| Formula | Symmetry | Theory | Remark | Predicted band gap [eV] |
|---|---|---|---|---|
| Ho7Bi8B16HO47 | P-1 | ML-r²SCAN | 4f levels left out | 3.94 |
| TiCo4Au | Cm | ML-r²SCAN | - | 0.00 |
| Mg5Cr5Si4P12O48 | P-1 | ML-r2SCAN+U+rVV10 | - | 2.32 |
| CaMg2Sn2 | I4/mmm | ML-r²SCAN | - | 0.00 |